Estimates for ideal, clean interfaces

ML-r²SCAN+rVV10 gives I4/m Ta4N5(001) on P63mc CdS(11-20) (remark: this method failed a lab check: work of separation) a work of separation per unit area of 1.21 J/m^2.
ML-r²SCAN+rVV10 predicts that the cubic YH₂(111)/rhombohedral Fe₂O₃(011̄2) interface (remark: this method failed a lab check: work of separation) has a work of separation per unit area of 1.79 J/m^2.